Estimates, from a fitted model

# ML-estimated band gap E_g [eV]
CsCeSe4, 1.55
Zn0.42Mg0.58Se, 3.49
Sc2FeI2O11, 2.51
V2Tl4S11, 1.52
InAs0.97Sb0.03, 0.37
RbTmHgTe3, 1.67
Si0.92Mg2Zr0.08O4, 7.68
GeTl2PdBr6, 1.85